# Learned estimates of DFT results for known or invented materials

With ML-r2SCAN, we obtain for tetragonal PdScCa [P4/nmm] an imaginary part of the interband dielectric function at 1 eV of 25.

Calculations on tetragonal SnPt2La2 [P4/mbm] with ML-r2SCAN yield an imaginary part of the interband dielectric function at 1 eV of 33.

Calculations on orthorhombic GaAu3Y4 [Pmm2] with ML-r2SCAN yield an imaginary part of the interband dielectric function at 1 eV of 37.

Calculations on Ca2Ba2AsP [Pmc21] with ML-r2SCAN yield an imaginary part of the interband dielectric function at 1 eV of 4.9.

With ML-r²SCAN+rVV10, we obtain for La2GeAs [Cmcm] an imaginary part of the interband dielectric function at 1 eV of 12.

With ML-r2SCAN, we obtain for hexagonal Ga2Ir3Ca [P6/mmm] an imaginary part of the interband dielectric function at 1 eV of 42.

Calculations on Sr2RhSi [R3m] with ML-r²SCAN+rVV10 yield an imaginary part of the interband dielectric function at 1 eV of 14.

With ML-r2SCAN, we obtain for PuV2In8Re [I4/mmm] an imaginary part of the interband dielectric function at 1 eV of 37.

Calculations on rhombohedral Mn2V5 [R-3m] with ML-r2SCAN yield an imaginary part of the interband dielectric function at 1 eV of 47.

With ML-r2SCAN, we obtain for orthorhombic Au10Rh3Ir3 [Fmm2] an imaginary part of the interband dielectric function at 1 eV of 59.

With ML-r2SCAN, we obtain for Co5Bi6Mo2Ru6Pt [Pbam] an imaginary part of the interband dielectric function at 1 eV of 41.

With ML-r2SCAN, we obtain for orthorhombic AgPd5As2 [Immm] an imaginary part of the interband dielectric function at 1 eV of 39.

Calculations on Cu2Au8Sb [C2/m] with ML-r2SCAN yield an imaginary part of the interband dielectric function at 1 eV of 50.

Calculations on orthorhombic Sn2NiSc [Cmcm] with ML-r2SCAN yield an imaginary part of the interband dielectric function at 1 eV of 30.

Calculations on hexagonal Mn3YCa2 [P-62c] with ML-r2SCAN yield an imaginary part of the interband dielectric function at 1 eV of 30.

With ML-r2SCAN, we obtain for orthorhombic Ir3Y2 [Cmce] an imaginary part of the interband dielectric function at 1 eV of 38.

Calculations on Ba4La2Mg6Ga3Fe3 [P31m] with ML-r2SCAN yield an imaginary part of the interband dielectric function at 1 eV of 32.

With ML-r2SCAN, we obtain for monoclinic AgPt3P [C2/m] an imaginary part of the interband dielectric function at 1 eV of 35.

Calculations on Cd15Sb [P-6m2] with ML-r2SCAN yield an imaginary part of the interband dielectric function at 1 eV of 73.

With ML-r2SCAN, we obtain for orthorhombic Sn3Ca2 [Cmce] an imaginary part of the interband dielectric function at 1 eV of 30.

With ML-r2SCAN, we obtain for orthorhombic Al2Nb3Ti3 [Pmmm] an imaginary part of the interband dielectric function at 1 eV of 47.

Calculations on hexagonal Ge3Rh2ZnIn3 [P-62m] with ML-r2SCAN yield an imaginary part of the interband dielectric function at 1 eV of 49.

Calculations on tetragonal Cu2GeTe4 [I-42m] with ML-r²SCAN+rVV10 yield an imaginary part of the interband dielectric function at 1 eV of 14.

With ML-r2SCAN, we obtain for Sc2Rh5Sr [Pbam] an imaginary part of the interband dielectric function at 1 eV of 51.